Estimated by a model fitted to DFT

estimated HSE06 run on polar orthorhombic HfO2, nearest-neighbor pair of a Cd_Hf substitution and B substituting for Hf (remark: shallow levels aren't counted) finished: transition level for -1/-3 relative to the VBM = 1.7 eV
surrogate HSE06 run on 4H-SiC, O_Si-S_Si complex (remark: shallow levels aren't counted) finished: +2/+1 ionization level above the VBM = 1.74 eV
ML-predicted HSE06 run on cubic Y2O3, first-neighbour pair formed by Ni at an interstitial site and the H_i defect (remark: shallow levels aren't counted) finished: 0/-1 level, VBM-referenced = 3.65 eV
ML-predicted HSE06 run on α-Al2O3, Li on Al's site next to a vacancy of O (remark: shallow levels aren't counted) finished: transition level above valence band (+1/0) = 0.75 eV
estimated HSE06 run on diamond cubic Si, Ag_Si-Te_Si pair (remark: shallow levels aren't counted) finished: +2/+1 thermodynamic level (from VBM) = 0.03 eV